Machine-learning estimates, not calculations

Q: What does ML-estimated HSE06 give for the Ge-Ta pair (GeAl–TaAl) in sapphire (Al2O3) (remark: shallow levels aren't counted)?
A: The transition level above valence band (-2/-3) is 7.58 eV.

Q: What does ML-estimated HSE06 give for the P-Ti pair (PGa–TiGa) in beta-Ga2O3 (space group C2/m, No. 12) (remark: shallow levels aren't counted)?
A: The transition level above valence band (+3/+2) is 2.91 eV.

Q: What does estimated HSE06 give for the P-Ti pair (PZn–TiZn) in cubic SeZn (remark: shallow levels aren't counted)?
A: The transition level above valence band (+2/+1) is 1.14 eV.

Q: What does ML-HSE06 give for Ca on Zr's site next to S on O's site in ZrSiO4 (space group I41/amd) (remark: shallow levels aren't counted)?
A: The transition level above valence band (0/-2) is 2.45 eV.

Task: estimate the ML-predicted HSE06 result for a complex of Nb replacing Hf and a vanadium interstitial defect in monoclinic HfO2 (space group P2_1/c, No. 14) (remark: shallow levels aren't counted).
Answer: transition level above valence band (0/-1) 4.53 eV

Task: estimate the surrogate HSE06 result for the As-F pair (AsGe–FGe) in diamond-cubic Ge (space group Fd-3m, No. 227) (remark: shallow levels aren't counted).
Answer: transition level above valence band (+1/0) 0.28 eV

Task: estimate the ML-HSE06 result for the Cu-In pair (CuGa–InGa) in wurtzite GaN (space group P6_3mc, No. 186) (remark: shallow levels aren't counted).
Answer: transition level above valence band (-1/-2) 1.77 eV

Task: estimate the ML-estimated HSE06 result for the Nb-vacancy pair (NbB–VN) in h-BN (space group P6_3/mmc, No. 194) (remark: shallow levels aren't counted).
Answer: transition level above valence band (0/-1) 4.02 eV

Task: estimate the surrogate HSE06 result for the H-Mn pair (H_i–Mn_i) in GaInO4Zn (space group P2/m, No. 10) (alloy with ordered site occupancy) (remark: shallow levels aren't counted).
Answer: transition level above valence band (+4/+3) 0.69 eV

Task: estimate the ML-HSE06 result for Ba on Ga's site next to interstitial Cr in zinc-blende GaAs (space group F-43m) (remark: shallow levels aren't counted).
Answer: transition level above valence band (+1/0) 0.56 eV

Q: What does estimated HSE06 give for the C-Li pair (C_i–Li_i) in rutile O2Ti (remark: shallow levels aren't counted)?
A: The transition level above valence band (+1/0) is 2.94 eV.

Task: estimate the ML-HSE06 result for the Ca-O pair (CaC–OC) in 4H-CSi (remark: shallow levels aren't counted).
Answer: transition level above valence band (+1/0) 1.39 eV